Surrogate-model predictions

cubic FeCo(110)/α-SrBr₂(001) by ML-estimated r2SCAN+rVV10 (remark: this method failed a lab check: work of separation) → work of separation 0.7 J/m²
Ni(111) on V2O5(001) (shcherbinaite structure) by ML-estimated r2SCAN+rVV10 (remark: this method failed a lab check: a work of adhesion's change between two substrates) → work of separation 1.29 J/m²